Y6Ta2C7 (Fm-3m)
functional: ML-r2SCANh
formation energy per atom: -0.49 eV atom⁻¹

ordered BaTe$_{0.2}$S$_{0.8}$ (R$\bar{3}$m)
functional: ML-r2SCAN+rVV10
formation energy per atom: -2.38 eV atom⁻¹